Q: What does ML-r²SCAN give for the interchange of one Ge atom and one Ag atom in SrAg2Ge2 [I4/mmm] (charge: 0)?
A: The ΔE for site exchange of a nearby atom pair is 0.7 eV.

Q: What does ML-r²SCAN give for Ir and Mo on each other's sites in MoIr [P4/mmm] (charge: 0)?
A: The ΔE for site exchange of a nearby atom pair is 1.5 eV.

Q: What does ML-r²SCAN give for the interchange of one Sc atom and one Rh atom in YSc2Rh9 [R-3m] (charge: 0)?
A: The ΔE for site exchange of a nearby atom pair is 1.2 eV.

Task: estimate the ML-r²SCAN result for the interchange of one Ge atom and one Sn atom in ordered HfGe0.25Sn0.75 [P2_1/m] (charge: 0).
Answer: ΔE for site exchange of a nearby atom pair -0.1 eV